Predictions of a model fitted to DFT for real and hypothetical materials

Formula	Space group	Theory	Vibrational free energy (100 K) [meV/atom]
ZnFeP2O7	P-1	ML-r2SCAN+U	88.6
NaMgAl₅SeS₈	P2₁/c	ML-DFT (r2SCAN)	45.2
Ba₃SnZr₂O₉	C2/m	ML-DFT (r2SCAN)	51.7
Rh₈Cu	I4/mmm	ML-DFT (r2SCAN)	28.1